compound	functional	remark	energy of formation [eV/atom]
amorphous lanthanum zirconium oxynitride (La0.74Zr0.26O0.815N0.543)	ML-r2SCAN+rVV10	a learned potential made the glass	-2.78
a-Co–N (68 at.% Co and 32 at.% N)	ML-r2SCAN meta-GGA	a learned potential made the glass	0.21